Surrogate-model predictions

Task: estimate the ML-estimated HSE06 result for a complex of Ge at a C site and a Mn interstitial in C (Fd-3m) (remark: shallow levels aren't counted).
Answer: depth of the +1/0 level below the CBM 1.39 eV

Task: estimate the estimated HSE06 result for a vacancy of Hf next to interstitial Mn in HfO2 (Pca21) (remark: shallow levels aren't counted).
Answer: transition level below conduction band (+1/0) 4.22 eV

Task: estimate the surrogate HSE06 result for one La atom in place of a host Ga atom directly beside a single Fe interstitial in wurtzite GaN (remark: shallow levels aren't counted).
Answer: +2/+1 level below the conduction band minimum 2.19 eV

Q: What does ML-HSE06 give for a single O vacancy in the first coordination shell of S at a site normally held by O in HfZrO4 (Pc) (an ordered alloy) (remark: shallow levels aren't counted)?
A: The depth of the +6/+4 level below the CBM is 4.46 eV.